Surrogate-model predictions

ML-r2SCAN+rVV10 predicts that Fm-3m Ac(111) on P6₃/mmc MoTe₂(0001) (remark: this method failed a lab check: work of separation) has an interfacial work of separation of 1.11 J/m2.

ML-r2SCAN+rVV10 predicts that CuPd(110) on TaSi2(11−21) (C40 structure) (remark: this method has passed no lab check, and failed one on pairs that react) has an interfacial work of separation of 3.69 J/m2.